Machine-learning estimates, not calculations

Within ML-predicted r2SCAN+rVV10, Pm-3m K3OI(100) on Pcca BiGaO3(001) is found to have an interfacial work of separation of 1.49 J m-2.
Within ML-predicted r2SCAN+rVV10, R-3m PtCoO2(11-20) on Pmn21 WTe2(001) is found to have an interfacial work of separation of 0.97 J m-2.
Within ML-predicted r2SCAN+rVV10, I-42m V3S(110) on I-43m Pd16S7(110) is found to have an interfacial work of separation of 3.09 J m-2.
Within ML-predicted r2SCAN+rVV10, polar orthorhombic hafnia-structured HfO2(110) covered by Sr(111) (remark: this method failed a lab check: a work of adhesion's change between two substrates) is found to have an interfacial work of separation of 1.46 J m-2.
Within ML-predicted r2SCAN+rVV10, L12 Ni3Si(110) with a tetragonal Ta2Ni(211) overlayer is found to have an interfacial work of separation of 5.29 J m-2.
Within ML-predicted r2SCAN+rVV10, orthorhombic Cu3AsS4(110) with a tetragonal YPO4(110) overlayer is found to have an interfacial work of separation of 0.52 J m-2.
Within ML-predicted r2SCAN+rVV10, tetragonal InGaSb2(001) [zincblende (100)] with a tetragonal Sr2Nb5O9(001) overlayer (remark: this method failed a lab check: work of separation) is found to have an interfacial work of separation of 1.08 J m-2.
Within ML-predicted r2SCAN+rVV10, trigonal BaMg2Sb2(0001) with a body-centered cubic Li(111) overlayer (remark: this method failed a lab check: work of separation) is found to have an interfacial work of separation of 1.24 J m-2.
cubic Xe(111) with a L12 ThRh3(111) overlayer was studied in ML-predicted r2SCAN+rVV10 (remark: this method failed a lab check: work of separation), where its interfacial work of separation equals 0.3 J m-2.
Within ML-predicted r2SCAN+rVV10, P4/mmm SrNb4O6(001) on R-3m NaInSe2(10-14) (remark: this method failed a lab check: work of separation) is found to have an interfacial work of separation of 1.21 J m-2.
Within ML-predicted r2SCAN+rVV10, rhombohedral KSmS2(0001) with a hexagonal Ru7B3(0001) overlayer (remark: this method failed a lab check: work of separation) is found to have an interfacial work of separation of 0.62 J m-2.
α-W(110) with a trigonal Ta2C(01-11) overlayer was studied in ML-predicted r2SCAN+rVV10, where its interfacial work of separation equals 4.81 J m-2.
Within ML-predicted r2SCAN+rVV10, rhombohedral Ba3Nb2O8(0001) with a 4H SiC(10-10) overlayer is found to have an interfacial work of separation of 1.08 J m-2.
I4/mmm TiGa3(001) on Im-3m Cr(100) was studied in ML-predicted r2SCAN+rVV10, where its interfacial work of separation equals 2.83 J m-2.
Within ML-predicted r2SCAN+rVV10, P4/nmm ZrSiSe(001) on Pnma Sb2Se3(101) (remark: this method failed a lab check: work of separation) is found to have an interfacial work of separation of 0.21 J m-2.
Within ML-predicted r2SCAN+rVV10, I4/mcm Ta5Ge3(110) on P-31m Ta2N(10-10) is found to have an interfacial work of separation of 4.66 J m-2.
cubic Mg2Sn(111) with a cubic Ge(111) overlayer was studied in ML-predicted r2SCAN+rVV10, where its interfacial work of separation equals 1.22 J m-2.
tetragonal Ta5Ge3(110) with a cubic LaPd3(111) overlayer was studied in ML-predicted r2SCAN+rVV10, where its interfacial work of separation equals 3.14 J m-2.
trigonal SrMg2Sb2(0001) with a monoclinic MoO2(010) overlayer was studied in ML-predicted r2SCAN+rVV10 (remark: this method failed a lab check: work of separation), where its interfacial work of separation equals 1.12 J m-2.
Within ML-predicted r2SCAN+rVV10, trigonal Ac2O3(0001) with an orthorhombic Pt2Ge3(100) overlayer (remark: this method failed a lab check: work of separation) is found to have an interfacial work of separation of 1.22 J m-2.
Within ML-predicted r2SCAN+rVV10, P4132 Mo3Al2C(110) on P4132 Ta3Al2C(110) is found to have an interfacial work of separation of 5.84 J m-2.
Within ML-predicted r2SCAN+rVV10, C2/m TiO(20-1) on P4/nmm TaMoN(001) is found to have an interfacial work of separation of 1.64 J m-2.
Cu3Au-type VIr3(111) with a hexagonal Be(0001) overlayer was studied in ML-predicted r2SCAN+rVV10, where its interfacial work of separation equals 4.74 J m-2.
orthorhombic Ag2SO4(111) with a hexagonal NbN(10-10) overlayer was studied in ML-predicted r2SCAN+rVV10 (remark: this method failed a lab check: work of separation), where its interfacial work of separation equals 0.78 J m-2.
Within ML-predicted r2SCAN+rVV10, CaFe2O4-type SrY2O4(001) with a cubic Laves phase ScNi2(110) overlayer (remark: this method failed a lab check: work of separation) is found to have an interfacial work of separation of 1.83 J m-2.
Within ML-predicted r2SCAN+rVV10, Pm-3n Nb3Sn(100) on R-3m AgInO2(01-12) (remark: this method failed a lab check: work of separation) is found to have an interfacial work of separation of 2.93 J m-2.
rhombohedral MgCN2(01-12) with a monoclinic HfO2(10-1) overlayer was studied in ML-predicted r2SCAN+rVV10, where its interfacial work of separation equals 1.49 J m-2.
Pm-3m TiIr3(110) on P42/ncm AuBr(001) was studied in ML-predicted r2SCAN+rVV10 (remark: this method failed a lab check: work of separation), where its interfacial work of separation equals 1.05 J m-2.
Fd-3m SrPd2(111) on I-42m Cu2HgGeS4(103) was studied in ML-predicted r2SCAN+rVV10 (remark: this method failed a lab check: work of separation), where its interfacial work of separation equals 1.9 J m-2.
cubic Li2S(110) with a CsCl-type ErMg(100) overlayer was studied in ML-predicted r2SCAN+rVV10 (remark: this method failed a lab check: work of separation), where its interfacial work of separation equals 0.97 J m-2.
Within ML-predicted r2SCAN+rVV10, Cmcm ZrSi2(010) on Fd-3m LaRu2(110) is found to have an interfacial work of separation of 4.79 J m-2.
Within ML-predicted r2SCAN+rVV10, P42/mnm TaO2(100) on F-43m BAs(100) (remark: this method failed a lab check: work of separation) is found to have an interfacial work of separation of 0.74 J m-2.